Learned estimates of DFT results for real and hypothetical materials (not first-principles results)

We ran ML-r2SCAN+rVV10 on Ba<sub>6</sub>LaY<sub>2</sub>Sc<sub>3</sub>S<sub>12</sub> (#38) and found that its unscreened intraband plasma energy is 2.5 eV.